Estimates for ideal, clean interfaces

Q: What does ML-predicted r²SCAN+rVV10 give for face-centered cubic Au(111) on tetragonal Hf3Si2(100)?
A: The W_sep is 3.61 J m⁻².

Task: estimate the ML-predicted r²SCAN+rVV10 result for the Ir(001)/rhombohedral perovskite-type LaAlO3(10−14) interface (remark: this method failed a lab check: a work of adhesion's change between two substrates).
Answer: W_sep 1.76 J m⁻²

Task: estimate the ML-predicted r²SCAN+rVV10 result for InSe(0001) [P63/mmc] on trigonal CdAs2O6(10-10).
Answer: W_sep 0.32 J m⁻²

Q: What does ML-predicted r²SCAN+rVV10 give for tetragonal TaRu(111) on hexagonal TaSi2(0001)?
A: The W_sep is 4.75 J m⁻².